Values estimated by a neural network

## Th3In2C (Aea2, No. 41)
ML-r²SCAN results
estimated bandgap: 0.00 eV

## GaMoO2 (C2/m, No. 12)
ML-r²SCAN results
ΔHf: -1.53 eV atom⁻¹

## amorphous As34Se60S6
ML-r²SCAN+rVV10 results
remark: a learned potential made the glass
mass density ρm: 4.28 g/cm3

## TiAg10Ge7Pt14 (P4/mmm, No. 123)
ML-r²SCAN results
ΔHf: -0.27 eV atom⁻¹

## Ta2S5 (Cmcm, No. 63), (021) surface
ML-r²SCAN results
IP: 6.20 eV

## TaMg3 gate electrode on HfO2, with 2 O/nm² at the interface
ML-r²SCAN results
remark: a learned potential made the glass; this method failed a lab check
metal gate effective work function: 3.37 eV

## a-Si0.78Ba0.08B0.08Al0.06O0.74N0.74
ML-r²SCAN+rVV10 results
remark: a learned potential made the glass
E: 125 GPa

## a-Hf0.81Mg0.19O0.868N0.628
ML-r²SCAN+rVV10 results
remark: a learned potential made the glass
formation energy per atom: -2.75 eV atom⁻¹

## bcc Nb, isolated Hf solute atom
ML-r²SCAN results
E_sol relative to the pure solute element: 0.28 eV

## P6_3/mmc Co (0001)/Pnma CaZrO3 (010)
ML-r²SCAN+rVV10 results
remark: this method failed a lab check
work of separation W_sep: 1.57 J m⁻²

## ZnInSbTe (C2/m)
ML-r²SCAN+rVV10 results
electron effective mass: 0.071 m_e

## CsYTa4Mn2Be4O18 (P-3m1, No. 164), Be_i diffusion, ion charge: 2, path: the easiest
ML-r²SCAN+U on a learned potential's paths results
migration barrier: 1.47 eV

## Gd3Zr5N8 (R-3m, No. 166)
ML-r²SCAN results
estimated bandgap: 0.00 eV

## P4/nmm SrHCl (101)/Pca2_1 HfO2 (110)
ML-r²SCAN+rVV10 with HSE06 band edges results
valence band offset ΔEv (positive if lower in HfO2): 0.76 eV

## AgMgPO4 (P2_1/c, No. 14)
ML-r²SCAN results
ion-clamped dielectric constant: 2.92

## Fm-3m NiO (100)/Fm-3m TiC (100)
ML-r²SCAN+rVV10 results
remark: this method failed a lab check
work of separation W_sep: 2.73 J m⁻²

## AgCu3S8 (R-3, No. 148)
ML-r²SCAN results
ΔHf: -0.16 eV atom⁻¹

## ScTaNb4 (P-1, No. 2)
ML-r²SCAN results
ΔHf: 0.07 eV atom⁻¹

## Ca3Co2Ge3O12 (Ia-3d)
ML-r²SCAN results
remark: without LO-TO splitting
highest phonon wavenumber at q = 0 (without LO–TO splitting): 814 1/cm

## F-43m ZnSe (110)/F-43m SiC (110)
ML-r²SCAN+rVV10 with HSE06 band edges results
valence band offset ΔEv (positive if lower in SiC): 0.14 eV

## interface of AgNbO3 with SrTiO3 on a (001) LaAl0.5Ga0.5O3 substrate
an ML model of a dielectric-dependent hybrid+SOC results
remark: this method failed a lab check
conduction band offset ΔEc (positive if lower in AgNbO3): 0.74 eV

## PKU-5 (Al4B6O15), Be on B's site
ML-HSE results
remark: further charges may be stable
ε(0/-1) − Ev: 1.35 eV

## Ra4Er2AlCu13O20 (Amm2, No. 38)
ML-r²SCAN results
ΔHf: -1.72 eV atom⁻¹

## Ti6SiGeRu8 (P2_12_12_1, No. 19)
ML-GGA-PBEsol results
intrinsic resistivity at 300 K: 18.7 micro-ohm cm